Machine-learning estimates, not calculations

* cubic SrCl<sub>2</sub>(111) grown on rhombohedral RbLaSe<sub>2</sub>(0001): surrogate r²SCAN+rVV10 ideal work of separation (W<sub>sep</sub>) 0.1 J m⁻²
* orthorhombic SrSn(001) grown on fcc Au(111): surrogate r²SCAN+rVV10 ideal work of separation (W<sub>sep</sub>) 1.7 J m⁻²
* fcc Cu(111) grown on cubic CaSe(100): surrogate r²SCAN+rVV10 (remark: this method failed a lab check: work of separation) ideal work of separation (W<sub>sep</sub>) 0.9 J m⁻²
* fcc Co(100) grown on B2 HoMg(100): surrogate r²SCAN+rVV10 ideal work of separation (W<sub>sep</sub>) 3.2 J m⁻²
* Cr(110)–MgF<sub>2</sub>(100) interface: surrogate r²SCAN+rVV10 (remark: this method failed a lab check: a work of adhesion's change between two substrates) separation work 0.6 J m⁻²
* fcc Cu(110) grown on trigonal ZrTe<sub>2</sub>(0001): surrogate r²SCAN+rVV10 ideal work of separation (W<sub>sep</sub>) 1.2 J m⁻²
* hexagonal Mg(10-10) grown on cubic TaIr<sub>3</sub>(111): surrogate r²SCAN+rVV10 ideal work of separation (W<sub>sep</sub>) 3.1 J m⁻²
* Cmcm ZrTe5(010) on Fm-3m Co2FeAl(111): surrogate r²SCAN+rVV10 ideal work of separation (W<sub>sep</sub>) 1.8 J m⁻²